ML estimates for materials that may not exist:

ML-r2SCAN+rVV10 run on Cs6InSb2P7 (P23) finished: conduction-band effective mass = 3.7 m_0
ML-DFT-r2SCAN run on Li₃Ca₂MgMnH₁₀ (Fm-3m) finished: conduction-band effective mass = 1.09 m_0
ML-r2SCAN+rVV10 run on CsMgSb (P4/nmm) finished: conduction-band effective mass = 0.33 m_0
ML-r2SCAN+rVV10 run on RbCdBr₃ (Pnma) finished: conduction-band effective mass = 0.38 m_0
ML-r2SCAN+rVV10 run on Cs₂CaAg₂(SCBr)₆·2H₂O (P2₁/c) finished: conduction-band effective mass = 2.8 m_0
ML-r2SCAN+rVV10 run on KAuBr₄ (P2₁/c) finished: conduction-band effective mass = 1.39 m_0
ML-DFT-r2SCAN run on CuIn₂PSe₂ (I-4m2) finished: conduction-band effective mass = 0.063 m_0
ML-r2SCAN+U run on MgWF6 (R-3) finished: conduction-band effective mass = 29 m_0
ML-r2SCAN+U+rVV10 run on RbNiInBr₆ (P312) finished: conduction-band effective mass = 14.9 m_0
ML-r2SCAN+rVV10 run on SiC₂N₂O₆F₆ (P-3m1) finished: conduction-band effective mass = 13.9 m_0
ML-r2SCAN+rVV10 run on C₆H₄AgN₅ (P-1) finished: conduction-band effective mass = 4.8 m_0
ML-DFT-r2SCAN run on Y2Hf3In2SeS9 (C2) finished: conduction-band effective mass = 0.78 m_0